(133) orthorhombic Zr6AgAu2 surface [Fmmm, orthorhombic] / ML-RPBE / adsorption energy of O by RPBE: -2.95 eV